- Ca3Zn2Si2Ag22Ru3 (#25): ML-r2SCAN G-modulus 31.5 GPa
- NbFe6Te (#123): ML-r2SCAN G-modulus 53 GPa